Estimated by a model fitted to DFT

monoclinic ZrO2 (P21/c), Sc on the Zr sublattice in the first coordination shell of Na at a site normally held by Zr by ML-HSE06 => reaction energy gain for Na_Zr(-1) + Sc_Zr(0) → Na_Zr–Sc_Zr(-1) 0.82 eV
wurtzite GaN (P63mc), first-neighbour pair formed by the O-on-N substitution and an extra Li atom between lattice sites by ML-estimated HSE06 => binding energy at E_F = the conduction band's bottom -0.33 eV
Cu2O (Pn-3m), one Sn atom in place of a host Cu atom paired with Al occupying one Cu site at nearest-neighbour distance by surrogate HSE06 (remark: shallow levels aren't counted) => transition level above valence band (+3/+2) 0.34 eV
TiO2 (P42/mnm), mobile interstitial Br [+3], rutile by estimated r2SCAN => hopping barrier for long-range diffusion 1.25 eV
InGaZnO4 (P2/m), Na at a site normally held by In next to interstitial O, an ordered alloy by surrogate HSE06 (remark: shallow levels aren't counted) => transition level above valence band (+2/+1) 0.09 eV
m-hafnium oxide, complex of the vanadium interstitial and phosphorus at the hafnium position by estimated DFT-HSE06 => binding energy (positive if they attract) (P_Hf(-1) + vanadium_i(0) → P_Hf–vanadium_i(-1)) 1.89 eV
BN (F-43m), La_B bound to a nearest-neighbour B vacancy in the -3 charge state, zinc-blende by ML-predicted HSE06 => migration barrier 4.05 eV
bixbyite In2O3, Mo atom at an interstitial site, q = +1 by estimated r2SCAN => hopping barrier for long-range diffusion 1.38 eV